| Compound | Space group | Theory | Mean lattice thermal conductivity with one isotope of each element at 300 K by the Boltzmann equation in r2SCAN [W/(m K)] |
|---|---|---|---|
| Sn2ZrO6 | P-31m, #162 | ML-r²SCAN | 17.8 |